Surrogate-model predictions

{"formula": "baddeleyite-type HfO2", "case": "complex of interstitial Ni and a Li substitutional on Hf", "xc": "estimated HSE06", "E_bind (Fermi energy at mid-gap, positive means attraction) [eV]": 2.41}